Estimates, from a fitted model

# ML-estimated average atomic volume [Å³]; ML-estimated formation enthalpy [eV/atom]
Co12C3.75N1.25: 9.48 0.07
LaSn0.2Cu0.8O2: 15.45 -2.6
NdCl2H2CO6: 14.05 -1.5
K3Al5As6O24: 14.05 -2.3
Cs2S19V15: 17.93 -1.2
GaH4NF4: 8.73 -1.7
Tb6MnH8N8O4: 10.72 -1.5
SrB12H12: 9.91 -0.31
TbO3Br5: 26.5 -1.3
CaDy2CuO5: 12.81 -3.1
Y3Zn9(OH)19Cl8: 12.20 -1.7
rubidium molybdenum chloride Rb2MoCl6: 27.5 -1.7
Sr5FeGeBrO4: 20.7 -2.4
zinc tin selenide Zn2SnSe4: 25.4 -0.66
BaBr9Ge4: 31.2 -1.0
KScSb2O7: 14.45 -2.3
lanthanum silver copper arsenide LaAgCuAs2 (#156): 20.7 -0.70
Ca2TiMnSi3O12: 11.68 -3.1
Fe3Pb4IO8: 15.94 -1.4
Ba2Ce4SbTe15: 33.2 -1.2
Na4In3GeI9O31: 15.34 -0.9
sodium manganese rhenium oxide NaMn2ReO6: 11.53 -1.9
barium vanadium nickel oxide Ba2V2NiO8: 14.78 -2.7
Co-Os-Ga compound Co6OsGa2: 12.04 -0.13